1. crystalline IrNb gate on a-HfO2, interfacial oxygen 7 nm⁻²: ML-DFT (r2SCAN) (remark: a learned potential made the glass; this method failed a lab check) EWF 4.64 eV
2. Sr3Ni gate on a-Al2O3, interfacial oxygen 4.5 nm⁻²: ML-DFT (r2SCAN) (remark: a learned potential made the glass; this method failed a lab check) EWF 3.13 eV
3. crystalline NbN on amorphous HfSiO4: ML-DFT (r2SCAN) (remark: a learned potential made the glass; this method failed a lab check) EWF 3.91 eV
4. Ag on amorphous SiO2: ML-DFT (r2SCAN) (remark: a learned potential made the glass; this method failed a lab check) EWF 3.95 eV